Estimates only: a machine-learned model predicted what each named method would give, and no value below is a calculation or measurement. Some random noise has been added.

As for a pair of adjacent defects in monolayer MoSe2 comprising a single H adatom and the vanadium adatom, the pair binding strength (energy by which the neutral pair lies below its separate neutral constituents) with ML-HSE06 comes out at 1.2 eV.
ML-HSE06 predicts the pair dissociation energy (energy needed to split the neutral pair into isolated neutral defects) for an interstitial Zn atom directly beside interstitial Cr in ZnSe to be 0.9 eV.
Within the ML-HSE06 approximation, the neutral-pair binding energy for Li at a site normally held by Ga next to one Bi atom in place of a host P atom in zinc-blende GaP takes the value 0.5 eV.
For a vacant O site and Co at an interstitial site on neighbouring sites in Hf0.5Zr0.5O2 in hafnia's polar orthorhombic form, with Hf and Zr in alternate (001) planes (remark: all defects neutral), the binding energy at the ML-HSE06 level of theory is about 1.58 eV.
The pair dissociation energy (energy needed to split the neutral pair into isolated neutral defects) that ML-HSE06 assigns to an extra Co atom between lattice sites adjacent to the F interstitial in wurtzite ZnO is 3.57 eV.
In ML-HSE06, the defect-pair binding energy associated with the first-neighbour pair formed by interstitial B and Fe at an interstitial site in bulk 2H-WSe2 (remark: all defects neutral) is 1.3 eV.
Estimated binding energy (energy released when two neutral defects form a neutral pair) for HfZrO4 with a single Zr vacancy sitting right next to substitutional Re on the Zr site (ML-HSE06): 3.0 eV.
According to ML-HSE06, the binding energy for the Pt_Si substitutional defect with interstitial Ta as its nearest neighbour in zircon, ZrSiO4 (remark: all defects neutral) equals 9.2 eV.
If ML-HSE06 is used for a defect pair in zinc-blende BAs with one Ta atom in place of a host B atom next to S occupying one As site (remark: all defects neutral), the resulting defect-defect binding energy is 1.5 eV.
Result for a pair of adjacent defects in In0.5Ga0.5As, with In and Ga in alternate (001) planes (the real alloy is mostly random) comprising the B-on-Ga substitution and an interstitial Ti atom, ML-HSE06 level, pair binding strength (energy by which the neutral pair lies below its separate neutral constituents): about 0.60 eV.
The ML-HSE06 prediction for the complex binding energy (sum of the two neutral formation energies minus that of the neutral pair) of substitutional Cl on the C site in the first coordination shell of the F interstitial in SiC (F-43m) is about 3.3 eV.
Property: neutral binding energy (referenced to the two isolated neutral defects, positive if pairing is favoured); system: Ga substituting for La with Ag on the Al sublattice as its nearest neighbour in rhombohedral LaAlO3; ML-HSE06 value: 0.9 eV.
Applied to a defect pair in Si2N2O (Cmc21) with Ge on the N sublattice next to a single Li interstitial, ML-HSE06 gives the neutral complex binding energy as about 4.12 eV.
Property: association energy (energy released on pairing, with all species neutral); system: the first-neighbour pair formed by the Mn-on-In substitution and the B interstitial in bixbyite In2O3; ML-HSE06 value: about 0.63 eV.
ML-HSE06 neutral-state binding energy for a single Pt atom replacing Ga and one Mo atom in an interstitial position side by side in Ga2O3 (C2/m): 1.5 eV.
Entry for substitutional Si on the Ti site directly beside interstitial Mn in tetragonal SrTiO3 (remark: all defects neutral): ML-HSE06 defect-defect binding energy = 1.0 eV.
Our ML-HSE06 estimate of the pair binding energy (neutral charge states, negative if unbound) for the nearest-neighbour pair of one P atom in place of a host Al atom and the Ti_i defect in θ-Al2O3 is about 3.9 eV.
